formula & space group & method & DOS at EF [per eV per atom] \\
\hline
Cu24Si2BiTe5As3 & P21 & ML-DFT (r2SCAN) & 0.21 \\